# Output of a DFT surrogate for real and hypothetical materials

Q: What does ML-r²SCAN with HSE06 band edges give for the Mg vacancy (V_Mg) in CaMg3O4 (calcium magnesium oxide) (space group Pm-3m) (growth conditions most conducive to defect formation) (remark: further charges may be stable)?
A: The E_form (E_F at midgap) is -0.35 eV.

Q: What does ML-r²SCAN with HSE06 band edges give for a Ge-on-O antisite defect (Ge_O) in Ca3GeO (space group C2) (growth conditions most conducive to defect formation) (remark: further charges may be stable)?
A: The E_form (E_F at midgap) is 3.28 eV.

Q: What does an ML model of the study of a defect (r²SCAN+rVV10, against HSE06's band edges) give for Zr on V's site in V2O5 (space group C2/m) (remark: further charges may be stable)?
A: The E_form (mid-gap Fermi level, growth conditions favoring the defect) is 2.45 eV.

Task: estimate the ML-r²SCAN+rVV10 with HSE06 band edges result for a substitutional S impurity at the Se site (S_Se) in HfSe3 (hafnium triselenide) (space group P21/m) (growth conditions most conducive to defect formation) (remark: further charges may be stable).
Answer: E_form (E_F at midgap) 0.06 eV

Task: estimate the ML-r²SCAN with HSE06 band edges result for an O-on-Cl antisite defect (O_Cl) in BiOCl (bismuth oxychloride) (space group P4/nmm) (growth conditions most conducive to defect formation) (remark: further charges may be stable).
Answer: E_form (E_F at midgap) 1.16 eV

Q: What does ML-r²SCAN with HSE06 band edges give for a substitutional N impurity at the O site (N_O) in CaGa2O4 (calcium gallate) (space group P21/c) (growth conditions most conducive to defect formation) (remark: further charges may be stable)?
A: The E_form (E_F at midgap) is 2.34 eV.

Task: estimate the ML-r²SCAN with HSE06 band edges result for the Na vacancy (V_Na) in BaNaSeF (space group P4/nmm) (growth conditions most conducive to defect formation) (remark: further charges may be stable).
Answer: E_form (E_F at midgap) 0.00 eV

Task: estimate the ML-r²SCAN with HSE06 band edges result for Eu on Li's site in Li8Sb2Sn (space group I41md) (in the growth that favours it most) (remark: further charges may be stable).
Answer: E_form (E_F at midgap) 1.00 eV

Task: estimate the ML-r²SCAN+rVV10 with HSE06 band edges result for the Sr vacancy (V_Sr) in Sr3AlP3 (strontium aluminum phosphide) (space group Cmce) (growth conditions most conducive to defect formation) (remark: further charges may be stable).
Answer: E_form (E_F at midgap) 2.37 eV

Q: What does an ML model of the study of a defect (r²SCAN, against HSE06's band edges) give for Pd on Ge's site in Ge3N4 (space group P31c) (remark: further charges may be stable)?
A: The E_form (mid-gap Fermi level, growth conditions favoring the defect) is 5.82 eV.

Q: What does an ML model of the study of a defect (r²SCAN, against HSE06's band edges) give for a substitutional Zn impurity at the Mg site (Zn_Mg) in KMg4P3 (potassium magnesium phosphide) (space group Cmcm) (remark: further charges may be stable)?
A: The E_form (mid-gap Fermi level, growth conditions favoring the defect) is 0.27 eV.

Task: estimate the ML-r²SCAN with HSE06 band edges result for interstitial Br in RaBiO2Br (space group Cmcm) (in the growth that favours it most) (remark: further charges may be stable).
Answer: E_form (E_F at midgap) 2.39 eV

Task: estimate the ML model of the study of a defect (r²SCAN, against HSE06's band edges) result for a substitutional Mn impurity at the Sn site (Mn_Sn) in CeSn3O8 (cerium tin oxide) (space group P1) (remark: further charges may be stable).
Answer: E_form (mid-gap Fermi level, growth conditions favoring the defect) 0.58 eV

Task: estimate the ML-r²SCAN with HSE06 band edges result for an interstitial Li atom (Li_i) in SrO (strontium oxide) (space group Fm-3m) (growth conditions most conducive to defect formation) (remark: further charges may be stable).
Answer: E_form (E_F at midgap) 0.23 eV

Q: What does ML-r²SCAN with HSE06 band edges give for a S interstitial (S_i) in Mg6SeS5 (space group C2/m) (growth conditions most conducive to defect formation) (remark: further charges may be stable)?
A: The E_form (E_F at midgap) is 2.43 eV.

Q: What does an ML model of the study of a defect (r²SCAN, against HSE06's band edges) give for an interstitial B atom (B_i) in BaNb2O4 (barium niobium oxide) (space group P212121) (remark: further charges may be stable)?
A: The E_form (mid-gap Fermi level, growth conditions favoring the defect) is 3.88 eV.